# Output of a DFT surrogate for real and hypothetical materials

[ML-r2SCAN] RhNi2Cu (P4/mmm): atomisation energy per atom = 4.6 eV atom⁻¹
[ML-r2SCAN] MgRh2Ga (P6_3/mmc): atomisation energy per atom = 4.4 eV atom⁻¹
[ML-r2SCAN] PbGd2TiO7 (Imma): atomisation energy per atom = 6.2 eV atom⁻¹
[ML-r2SCAN] Ho5Mg24 (Cmcm): atomisation energy per atom = 2.2 eV atom⁻¹
[ML-r2SCAN] Y2Pt2In (Immm): atomisation energy per atom = 5.6 eV atom⁻¹
[ML-r2SCAN] TiTa3Ni12 (Fmm2): atomisation energy per atom = 5.6 eV atom⁻¹
[ML-r²SCAN+rVV10] Sr2SnGe5Te8 (Amm2): atomisation energy per atom = 3.5 eV atom⁻¹
[ML-r2SCAN] AuInSn (F-43m): atomisation energy per atom = 3.2 eV atom⁻¹
[ML-r2SCAN] Rb2CuMgF6 (P-1): atomisation energy per atom = 4.2 eV atom⁻¹
[ML-r2SCAN] In6Al5Cu (F-43m): atomisation energy per atom = 2.9 eV atom⁻¹
[ML-r2SCAN] AlAu2 (C2/m): atomisation energy per atom = 3.8 eV atom⁻¹
[ML-r²SCAN+rVV10] LaAuTeS (P-3m1): atomisation energy per atom = 4.8 eV atom⁻¹
[ML-r2SCAN] ordered Sr0.25Ca0.75Pd2 (R3m): atomisation energy per atom = 4.1 eV atom⁻¹
[ML-r2SCAN] ZrAsO (Immm): atomisation energy per atom = 6.0 eV atom⁻¹
[ML-r2SCAN] Fe2TeO (P3m1): atomisation energy per atom = 4.0 eV atom⁻¹
[ML-r2SCAN] La3Ti (C2/c): atomisation energy per atom = 4.0 eV atom⁻¹
[ML-r2SCAN] YRuGaP (P4/nmm): atomisation energy per atom = 5.1 eV atom⁻¹
[ML-r2SCAN] SnNi6Ga (P4/mmm): atomisation energy per atom = 4.4 eV atom⁻¹
[ML-r2SCAN] Sc2CuO4 (Cmce): atomisation energy per atom = 6.2 eV atom⁻¹
[ML-r2SCAN] TlCeO4 (I41md): atomisation energy per atom = 4.9 eV atom⁻¹
[ML-r2SCAN] La4Fe2AlGe4 (C2/m): atomisation energy per atom = 4.7 eV atom⁻¹
[ML-r2SCAN] NaSr5GeSe5 (Cm): atomisation energy per atom = 4.1 eV atom⁻¹
[ML-r2SCAN] CuNiS2 (Cmc2_1): atomisation energy per atom = 3.9 eV atom⁻¹
[ML-r2SCAN] La3GaSn (Pmmn): atomisation energy per atom = 4.2 eV atom⁻¹
[ML-r2SCAN] NbCoGa5 (I4/mmm): atomisation energy per atom = 3.8 eV atom⁻¹
[ML-r2SCAN] BaLaFeV2Si2S (P4/nmm): atomisation energy per atom = 4.9 eV atom⁻¹
[ML-r²SCAN+rVV10] Bi17H13BrAs2Pt (P-1): atomisation energy per atom = 2.5 eV atom⁻¹
[ML-r2SCAN] Pd14CuSb (Amm2): atomisation energy per atom = 4.1 eV atom⁻¹
[ML-r²SCAN+rVV10] AgBiTeSe (P3m1): atomisation energy per atom = 2.9 eV atom⁻¹
[ML-r2SCAN] Ba4Bi3AsPd4 (C2/m): atomisation energy per atom = 3.7 eV atom⁻¹
[ML-r2SCAN] La2Fe3Al (R-3m): atomisation energy per atom = 4.2 eV atom⁻¹
[ML-r²SCAN+rVV10] CsTl3Ge4TeS5 (P2): atomisation energy per atom = 3.5 eV atom⁻¹